1. amorphous As28Sb16Sn15Te41: ML-r²SCAN+rVV10 (remark: a learned potential made the glass) formation energy 0.01 eV/atom
2. monoclinic ScInO$_{3}$ in C2/m, monoclinic: ML-hybrid DFT (HSE06) electronic permittivity 3.81